Machine-learning estimates for known or invented materials

Crystal & Symmetry & Method & Remark & Result \\
\hline
HfPd3 on SiGe(001) & - & ML-r²SCAN & - & specific interface energy γi 0.94 J/m² \\
glassy La₀.₆₂Si₀.₂₈Al₀.₁OxNy (N/(N+O) = 0.39) & - & ML-r²SCAN & a learned potential made the glass & per-atom formation energy -2.60 eV per atom \\
(111)-oriented Hf₄MoPd₃ surface & P4/mmm & ML-r²SCAN & - & work function 3.94 eV \\
(001)-oriented Ba₂Ge₃Si surface & C2/m & ML-r²SCAN+rVV10 & - & surface energy σ 0.63 J/m² \\